Estimates for ideal, clean interfaces

When Pnma TiB(001) on Fm-3m NbN(100) is calculated with ML-estimated r²SCAN+rVV10, the work of separation is 4.65 J/m^2.
When the LiYF4 (112) (scheelite structure)–Pt (111) interface is calculated with ML-estimated r²SCAN+rVV10 (remark: this method failed a lab check: a work of adhesion's change between two substrates), the work of separation is 0.52 J/m^2.
We ran ML-estimated r²SCAN+rVV10 on Pm-3m TaIr3 (111) with a Fm-3m YP (100) overlayer and found that its work of separation is 2.64 J/m^2.
When R-3m Bi (0001) with a Fm-3m Ag (100) overlayer is calculated with ML-estimated r²SCAN+rVV10, the work of separation is 0.99 J/m^2.
When Cmmm Ta5B6 (111) with a R3m NiS (11-20) overlayer is calculated with ML-estimated r²SCAN+rVV10, the work of separation is 2.95 J/m^2.
When P4/mmm NbRu (101) with an Immm V3B4 (110) overlayer is calculated with ML-estimated r²SCAN+rVV10, the work of separation is 4.65 J/m^2.
When F-43m ZnS (111)A with a Fm-3m CoSi2 (111) overlayer is calculated with ML-estimated r²SCAN+rVV10 (remark: this method failed a lab check: work of separation), the work of separation is 1.1 J/m^2.
We ran ML-estimated r²SCAN+rVV10 on Fm-3m La (100) with a P6/mmm TiB2 (0001) overlayer and found that its work of separation is 4.04 J/m^2.
When Pmmn RuB2 (110) with a Pm-3m PrCd (100) overlayer is calculated with ML-estimated r²SCAN+rVV10, the work of separation is 3.25 J/m^2.
When P6/mmm YGa2(11-20) on Im-3m Cr(110) is calculated with ML-estimated r²SCAN+rVV10, the work of separation is 3.03 J/m^2.
We ran ML-estimated r²SCAN+rVV10 on P6_322 Ni3N (11-21) with a P6_3/mmc Zr (10-11) overlayer and found that its work of separation is 5.4 J/m^2.
We ran ML-estimated r²SCAN+rVV10 on P63/mmc C(0001) on Pnma BaCu2Se2(001) (remark: this method failed a lab check: work of separation) and found that its work of separation is 0.4 J/m^2.
We ran ML-estimated r²SCAN+rVV10 on Im-3m V (100) with a Fd-3m PrMg2 (100) overlayer and found that its work of separation is 2.76 J/m^2.
We ran ML-estimated r²SCAN+rVV10 on P6/mmm YbSi2(11-20) on I4/mmm HfH2(112) and found that its work of separation is 1.81 J/m^2.
We ran ML-estimated r²SCAN+rVV10 on P2_1 HfZrO4 (001) [ferroelectric hafnia (100)] with a Pna2_1 MgSiN2 (010) overlayer and found that its work of separation is 3.09 J/m^2.
When Pnma SrZrO3 (010) with an I4/mmm Ba2ZrO4 (001) overlayer is calculated with ML-estimated r²SCAN+rVV10, the work of separation is 2.58 J/m^2.
We ran ML-estimated r²SCAN+rVV10 on Fm-3m LiI (100) with a F-43m AlP (110) overlayer and found that its work of separation is 0.33 J/m^2.
When the HfC (110) (rock salt structure)–Al3Sc (111) interface is calculated with ML-estimated r²SCAN+rVV10 (remark: this method has passed no lab check, and failed one on pairs that react), the work of separation is 4 J/m^2.
When 6H SiC (0001)B with a Pnma BaCO3 (001) overlayer is calculated with ML-estimated r²SCAN+rVV10, the work of separation is 1.46 J/m^2.
When P4_2/nmc HfO2 (101) with a Cmcm FeAl6 (100) overlayer is calculated with ML-estimated r²SCAN+rVV10 (remark: this method failed a lab check: work of separation), the work of separation is 1.38 J/m^2.
When P6_3/mmc Mg (0001) with a Fd-3m PrPt2 (110) overlayer is calculated with ML-estimated r²SCAN+rVV10, the work of separation is 2.5 J/m^2.
We ran ML-estimated r²SCAN+rVV10 on Pnnm OsAs2 (101) with a Pm-3m LaPd3 (110) overlayer (remark: this method failed a lab check: work of separation) and found that its work of separation is 2.6 J/m^2.
When P4/mmm TaRu(110) on Pnma PdGe(101) is calculated with ML-estimated r²SCAN+rVV10, the work of separation is 3.9 J/m^2.
When P2_1/m HfSe3 (001) with an I-42m V3S (110) overlayer is calculated with ML-estimated r²SCAN+rVV10 (remark: this method failed a lab check: work of separation), the work of separation is 1.65 J/m^2.
When P3121 GeO2(10-11) on F-43m CdSe(110) is calculated with ML-estimated r²SCAN+rVV10, the work of separation is 0.76 J/m^2.
When P-62m NaO (10-10) with a Fm-3m MgO (100) overlayer is calculated with ML-estimated r²SCAN+rVV10, the work of separation is 1.02 J/m^2.
When Pnma LaYO3 (001) with a P4_2/nmc HfO2 (100) overlayer is calculated with ML-estimated r²SCAN+rVV10, the work of separation is 2.61 J/m^2.
When R-3m MoB2(01-12) on P-6m2 WC(10-11) is calculated with ML-estimated r²SCAN+rVV10, the work of separation is 3.81 J/m^2.
We ran ML-estimated r²SCAN+rVV10 on I4/mmm BaO2(110) on I-42d AgGaSe2(110) and found that its work of separation is 0.39 J/m^2.
We ran ML-estimated r²SCAN+rVV10 on I-42d CdSnP2 (101) with a P6_3/mmc InGaO3 (0001) overlayer and found that its work of separation is 1.03 J/m^2.
We ran ML-estimated r²SCAN+rVV10 on R-3c Cr2O3 (0001) with an I4/mmm In (101) overlayer (remark: this method failed a lab check: work of separation) and found that its work of separation is 1.33 J/m^2.
When R-3m Bi3Se4 (0001) with a Cmcm YSi (001) overlayer is calculated with ML-estimated r²SCAN+rVV10, the work of separation is 1.33 J/m^2.